Rough figures, taken from calculations and perturbed at random.

In the approximate HSE06 + SOC description of selenium replacing silicon at site 4 (surrounded by 2 Ti and 3 Si) in atomic plane 2 of sample 23 of an amorphous Ti0.50Si0.50 contact on silicon, the energy of segregation from the bulk is about -1.93 eV.
Approximate r2SCAN (VASP, relaxed) predicts the energy of segregation from the bulk for the selenium dopant replacing germanium at film site 2, next to 3 Ti and 2 Ge atoms, in sample 1 of an amorphous Ti0.50Ge0.50 contact to germanium to be -2.80 eV.
For the indium impurity in a cavity of the amorphous Ti0.50Si0.50 overlayer at its contact with the silicon substrate (site 1, neighbouring 3 Ti and 6 Si, sample 11), we find the approximate r2SCAN (VASP, relaxed, spin orbit: False) energy of segregation from the bulk to be about -1.7 eV.
Density functional theory with approximate HSE06 + SOC puts the energy of segregation from the bulk for the tin impurity occupying silicon site 1 in plane 1, surrounded by 4 Si, at an amorphous Pt0.50Si0.50 contact on silicon (sample 1) at -0.30 eV.
When a-Ti0.33(Si,Ge)0.67/Si0.5Ge0.5 interface model 2 with P_Ge in plane 4 (site 4, first shell of 1 Ge and 3 Si) is treated with approximate HSE06 + SOC, the energy of segregation from the bulk is about -0.73 eV.
With exchange and correlation described by approximate HSE06 + SOC, the energy of segregation from the bulk for Si-site Ga at the junction of amorphous Ti0.50(Si,Ge)0.50 with Si0.5Ge0.5 (sample no. 13, layer 3, site no. 1, local environment: 1 Ge, 3 Si) is -0.16 eV.
Modelling sample 12 of the a-Ti0.50(Si,Ge)0.50/Si0.5Ge0.5 contact stack with C in place of Si in the amorphous layer (site 6, coordination shell of 4 Ti, 1 Ge and 1 Si) with approximate r2SCAN (VASP, relaxed, cutoff ev: 400), one finds that the energy of segregation from the bulk is -0.67 eV.
Here the energy of segregation from the bulk for S substituting for Si in the film (site 2, 4 Ti and 2 Si neighbors) of the amorphous Ti0.50Si0.50/Si contact (wide sample 3) is given by approximate r2SCAN (VASP, unrelaxed) as about -2.2 eV.
With exchange and correlation described by approximate r2SCAN (Ansatz, unrelaxed, k points: 4), the energy of segregation from the bulk for the phosphorus impurity occupying silicon site 1 in plane 5, surrounded by 4 Si, at an amorphous Co0.50Si0.50 contact on silicon (sample 1) is -0.5 eV.
As for a-Ti0.50(Si,Ge)0.50/Si0.5Ge0.5 interface model 4 with Al_Ge in plane 5 (site 3, first shell of 1 Ge and 3 Si), the energy of segregation from the bulk with approximate r2SCAN (VASP, relaxed, k points: 4) comes out at about -0.27 eV.
Estimated energy of segregation from the bulk for the selenium impurity occupying silicon site 1 in plane 1, surrounded by 4 Si, at an amorphous Ti0.50Si0.50 contact on silicon (sample 20) (approximate HSE06 + SOC): -1.34 eV.
Result for Se for Si in plane 4 (site 6, with 4 Si as neighbours) at a contact of amorphous Ti0.50Si0.50 on Si, wide sample 8, approximate HSE06 + SOC level, energy of segregation from the bulk: -1.59 eV.
What does approximate r2SCAN (VASP, relaxed) give for the energy of segregation from the bulk of the phosphorus impurity occupying silicon site 2 in plane 2, surrounded by 4 Si, at an amorphous Ni0.50Si0.50 contact on silicon (sample 2)? -0.4 eV.
For the tin impurity in a cavity of the amorphous Ti0.50Si0.50 overlayer at its contact with the silicon substrate (site 1, neighbouring 4 Ti and 5 Si, sample 23), the energy of segregation from the bulk at the approximate r2SCAN (Ansatz, unrelaxed, spin orbit: False) level of theory is 0.91 eV.
Checked the approximate r2SCAN (Ansatz, on VASP's structure) energy of segregation from the bulk for substitutional C on Ge site 24 (7 Ti neighbors) in the amorphous Ti0.50(Si,Ge)0.50 contact layer on Si0.5Ge0.5 (wide sample 6) and got about -0.3 eV.
This section concerns As for Si in plane 1 (site 7, with 1 Ti and 3 Si as neighbours) at a contact of amorphous Ti0.50Si0.50 on Si, wide sample 5, whose energy of segregation from the bulk in approximate HSE06 (VASP, unrelaxed) is about -0.6 eV.
At the approximate r2SCAN (VASP, relaxed) level, the energy of segregation from the bulk for carbon replacing silicon at site 3 (surrounded by 1 Ni and 3 Si) in atomic plane 1 of sample 3 of an amorphous Ni0.50Si0.50 contact on silicon is about 0.5 eV.
Q: What is the approximate r2SCAN (VASP, relaxed, k points: 3, spin orbit: False) energy of segregation from the bulk for Sb replacing Si in atomic layer 5 of the interface between amorphous Ti0.50(Si,Ge)0.50 and Si0.5Ge0.5 (site 1, coordinated to 3 Ge and 1 Si, wide sample 3)? A: -0.7 eV.
